Surrogate-model predictions for known or invented materials:

Crystal; Space group; Functional; Bulk modulus [GPa]
tetragonal Sc4NbRu5; P4/mmm, No. 123; ML-DFT (PBEsol); 174
YCo7Sn10Ge2; P-1; ML-DFT (r2SCAN); 105